Machine-learning estimates, not calculations

Calculations on the vacancy–B complex (Vac_Hf–B_Zr) in HfZrO4 (HZO) (#7) (atomically ordered alloy) with ML-HSE06 yield a binding energy (neutral pair from neutral constituents, positive means attraction) of 1.18 eV.
With estimated HSE06, we obtain for the N–N complex (N_i–N_i) in monoclinic hafnia a binding energy (neutral pair from neutral constituents, positive means attraction) of 1.87 eV.
Calculations on the C–Ba complex (C_Si–Ba_Si) in alpha-quartz silica (#154) with ML-estimated HSE06 yield a binding energy (Ba_Si⁻¹ + C_Si⁰ ⇌ (Ba_Si-C_Si)⁻¹, positive means attraction) of 1.89 eV.
With estimated HSE06, we obtain for Mn on C's site next to S on Si's site in 4H-SiC (remark: shallow levels aren't counted) a (+2/+1) thermodynamic transition level above the valence band edge of 0.88 eV.
Calculations on vanadium in an interstitial position paired with a B substitutional in Ge (germanium) with ML-estimated HSE06 yield a binding energy (B_Ge⁻¹ + vanadium_i⁺² ⇌ (B_Ge-vanadium_i)⁺¹, positive means attraction) of 0.67 eV.
Calculations on the H–Re complex (H_i–Re_Ga) in GaN (gallium nitride) with estimated HSE06 yield a binding energy (Re_Ga⁰ + H_i⁻¹ ⇌ (Re_Ga-H_i)⁻¹, positive means attraction) of 1 eV.
With surrogate HSE06, we obtain for the Ni–Fe complex (Ni_i–Fe_Ga) in β-gallium(III) oxide (#12) a binding energy (Fe_Ga⁻¹ + Ni_i⁰ ⇌ (Fe_Ga-Ni_i)⁻¹, positive means attraction) of 0.46 eV.
With ML-predicted HSE06, we obtain for interstitial H next to interstitial vanadium (V, which isn't a vacancy) in wurtzite AlN (P63mc) (remark: shallow levels aren't counted) a (+1/0) thermodynamic transition level above the valence band edge of 3.63 eV.
Calculations on W migration by the vacancy mechanism in GaP (F-43m) (zinc-blende, on Ga's site, paired with a vacancy of Ga, charge -2) with ML-predicted HSE06 yield a migration barrier of 2.46 eV.
Calculations on the C–N complex (C_i–N_O) in α-aluminum oxide (#167) with ML-predicted HSE06 (remark: shallow levels aren't counted) yield a (+3/+1) thermodynamic transition level below the conduction band edge of 5.48 eV.
Calculations on the N–Se complex (N_i–Se_O) in baddeleyite (zirconium dioxide) with ML-predicted HSE06 (remark: shallow levels aren't counted) yield a (+4/+3) thermodynamic transition level above the valence band edge of 1.23 eV.
Calculations on the Mn–As complex (Mn_i–As_Si) in Si (silicon) with estimated HSE06 yield a binding energy (neutral pair from neutral constituents, positive means attraction) of 0.36 eV.
With ML-estimated HSE06, we obtain for the Y–Sn complex (Y_Ge–Sn_Ge) in hexagonal germania (remark: shallow levels aren't counted) a (+2/+1) thermodynamic transition level above the valence band edge of 0.48 eV.
Calculations on the Lu–Fe complex (Lu_Hf–Fe_Hf) in HfSiO4 (hafnium silicate) (#141) with ML-HSE06 (remark: shallow levels aren't counted) yield a (+1/0) thermodynamic transition level above the valence band edge of 0.48 eV.
With ML-HSE06, we obtain for the O–Nb complex (O_N–Nb_B) in h-boron nitride (#194) a binding energy (Nb_B⁰ + O_N⁰ ⇌ (Nb_B-O_N)⁰, positive means attraction) of 2.75 eV.
Calculations on interstitial O next to interstitial Zn in wurtzite ZnO (P63mc) with surrogate HSE06 yield a binding energy (O_i⁰ + Zn_i⁺² ⇌ (O_i-Zn_i)⁺², positive means attraction) of 0.38 eV.
With ML-estimated HSE06, we obtain for Nb on Si's site next to Sr on Si's site in beta-Si3N4 (P63/m) a binding energy (Nb_Si⁺¹ + Sr_Si⁰ ⇌ (Nb_Si-Sr_Si)⁺¹, positive means attraction) of 0.91 eV.
Calculations on Pt interstitial migration in Si2N2O (disilicon dinitride oxide) (#36) (orthorhombic, q=+2) with surrogate HSE06 yield a migration barrier of 0.89 eV.